A fitted model's guesses for materials that may not exist (not first-principles results):

We ran ML-r2SCAN+rVV10 on Bi(0001) on a VC(110) substrate (remark: this method failed a lab check) and found that its work of separation is 1.52 J/m².